Estimated by a model fitted to DFT

Within ML-estimated r²SCAN+rVV10, I4/mmm MoSi2(101) on F-43m AlSb(110) (remark: this method failed a lab check: work of separation) is found to have a W_sep of 1.53 J/m2.

Within ML-estimated r²SCAN+rVV10, Pm-3m UO3(110) on F-43m InP(100) is found to have a W_sep of 1.55 J/m2.